Q: What does ML-r2SCAN give for Al1 Ru1 Zr2 (space group P4/mmm)?
A: The localised surface plasmon Q factor (−ε_1/ε_2) for 633 nm light is 0.03.